Estimated by a model fitted to DFT

ML-predicted HSE06 gives Lu occupying one Si site paired with the F interstitial at nearest-neighbour distance in Si2N2O [Cmc21] a binding energy of the 0 complex of 1.6 eV.
ML-predicted HSE06 predicts that the Fe_Al substitutional defect in the first coordination shell of the Ga-on-Al substitution in alpha-Al2O3 has a charge-neutral pair binding energy of 0 eV.
estimated HSE06 gives the F_As substitutional defect immediately neighbouring the N_As substitutional defect in zinc-blende BAs a charge-neutral pair binding energy of 0.77 eV.
ML-predicted HSE06 predicts that a complex of Te at a C site and a C interstitial in 4H-SiC has a complex binding energy, Te_C(+2) + C_i(+1) → Te_C–C_i(+3) of -0.95 eV.
surrogate HSE06 predicts that the H interstitial directly beside Li at an interstitial site in ZnTe [F-43m] has a binding energy (positive if they attract) (Fermi level at the conduction band's bottom) of 0.69 eV.
ML-estimated HSE06 gives a complex of Re at a Si site and a Na atom at an interstitial site in α-quartz SiO2 a binding energy (positive if they attract) (Re_Si(+2) + Na_i(+1) → Re_Si–Na_i(+3)) of -1.36 eV.
ML-HSE06 predicts that N substituting for O paired with a Be_i interstitial in monoclinic HfO2 has a binding energy in the neutral charge state of 3.01 eV.
ML-estimated HSE06 predicts that the nearest-neighbour pair of Ba substituting for Ga and a vacancy left by a missing Ga atom in wurtzite GaN has an energy lowering upon pairing, Ba_Ga(0) + v_Ga(0) → Ba_Ga–v_Ga(0) of 2.88 eV.
surrogate HSE06 gives Sr on Sc's site next to a vacancy of O in bixbyite Sc2O3 a neutral-state association energy of 4.14 eV.
ML-HSE06 predicts that Ta at a site normally held by Ga directly beside Mo at a site normally held by In in In0.5Ga0.5As, with In and Ga in alternate (001) planes (the real alloy is mostly random) has a binding energy (Fermi level at the conduction band's bottom) of 0.26 eV.
ML-HSE06 predicts that Al on Y's site next to Sn on Y's site in bixbyite Y2O3 has a binding energy (positive if they attract) (between neutral defects) of 0.38 eV.
ML-HSE06 predicts that a Cr interstitial next to interstitial Ni in silicon has a binding energy (positive if they attract) (Fermi level at the valence band's top) of 0.22 eV.
ML-HSE06 predicts that a nearest-neighbor pair of interstitial H and an As atom occupying a B site in hexagonal BN has a binding energy (positive if they attract) (between neutral defects) of 2.99 eV.
estimated HSE06 gives F on S's site next to interstitial N in sphalerite (ZnS) a complex binding energy with E_F at the valence band's top of 0.15 eV.
ML-predicted HSE06 predicts that a single Zn atom replacing Ga as a nearest neighbour of Ti on the Ga sublattice in zinc-blende GaAs has an energy released by the reaction Ti_Ga(+1) + Zn_Ga(-1) → Ti_Ga–Zn_Ga(0) of 0.33 eV.
surrogate HSE06 predicts that Mo on Zn's site next to Ti on Zn's site in zinc-blende ZnSe has a binding energy (positive if they attract) (Fermi level at the valence band's top) of -1.25 eV.
surrogate HSE06 gives the first-neighbour pair formed by I at a site normally held by O and an interstitial Cu atom in monoclinic ZrO2 a charge-conserving binding energy for I_O(+1) + Cu_i(-1) → I_O–Cu_i(0) of 0.87 eV.
ML-predicted HSE06 predicts that Hf on Ti's site next to interstitial Ti in rutile TiO2 has an energy gain upon Hf_Ti(0) + Ti_i(+1) → Hf_Ti–Ti_i(+1) of 0.08 eV.
ML-predicted HSE06 gives a nearest-neighbor pair of substitutional Si on the Sn sublattice and a C atom occupying an O site in rutile SnO2 [P42/mnm] a binding energy for E_F pinned at the conduction band's bottom of 0.62 eV.
estimated HSE06 predicts that an extra Be atom between lattice sites adjacent to one F atom in an interstitial position in hexagonal La2O3 has a binding energy (positive if they attract) (between neutral defects) of 2.68 eV.
ML-HSE06 gives As in place of one O atom next to a H_i interstitial in tetragonal SrTiO3 a binding energy (positive if they attract) (As_O(+3) + H_i(+1) → As_O–H_i(+4)) of 0.13 eV.
ML-estimated HSE06 predicts that a complex of N on the O site and a C interstitial in β-Ga2O3 has a defect-pair binding energy for N_O(-1) + C_i(+1) → N_O–C_i(0) of 1.17 eV.
ML-HSE06 predicts that a complex of Se substituting for O and substitutional Y on the Zr sublattice in ZrSiO4 [I41/amd] has an equilibrium binding energy at mid-gap of 0.05 eV.
ML-HSE06 gives Ca on La's site next to W on La's site in rhombohedral LaAlO3 a binding energy for E_F pinned at mid-gap of 0.36 eV.
ML-estimated HSE06 predicts that a nearest-neighbor pair of Ga substituting for Ge and Ag substituting for Ge in diamond-cubic Ge [Fd-3m] has a binding energy evaluated at the valence band's top of 0.55 eV.
ML-HSE06 gives an interstitial Co atom adjacent to one B atom in place of a host Ca atom in fluorite CaF2 a pair binding energy (B_Ca(+1) + Co_i(+2) → B_Ca–Co_i(+3)) of 0.15 eV.
ML-DFT-HSE06 predicts that an interstitial cobalt atom complexed with an interstitial vanadium atom in zinc blende SiGe (long-range-ordered alloy) has a binding energy of the complex (isolated defects minus complex) for (Co_i-vanadium_i)× from Co_i× + vanadium_i× of 0.77 eV.
estimated HSE06 gives the first-neighbour pair formed by the V_Mo defect and a single N atom replacing S in 2H-MoS2 a binding energy of the complex formed via N_S(-1) + v_Mo(-2) → N_S–v_Mo(-3) of -0.59 eV.
estimated HSE06 predicts that the Fe_Hf-Ti_Hf complex in hafnon, HfSiO4 has an association energy for Fe_Hf(-1) + Ti_Hf(-1) → Fe_Hf–Ti_Hf(-2) of -0.15 eV.
surrogate HSE06 gives a complex of the Cu interstitial and the N interstitial at nearest-neighbour separation in rutile GeO2 an equilibrium binding energy at mid-gap of 1.09 eV.
estimated HSE06 predicts that K at an interstitial site as a nearest neighbour of the O vacancy in wurtzite ZnO has a neutral-state association energy of 0.17 eV.
estimated HSE06 predicts that the nearest-neighbour configuration of the Mo_In substitutional defect and Mo occupying one In site in bixbyite In2O3 has a neutral binding energy of -0.67 eV.